Estimated by a model fitted to DFT

{"compound": "NiSb(10-10) on a SrTiO₃(100) substrate", "method": "ML-r²SCAN+rVV10", "remark": "this method failed a lab check: work of separation", "ideal work of separation (W_sep) [J m⁻²]": 0.64}
{"compound": "Pa(101) on a ZrH₂(112) substrate", "method": "ML-r²SCAN+rVV10", "ideal work of separation (W_sep) [J m⁻²]": 2.77}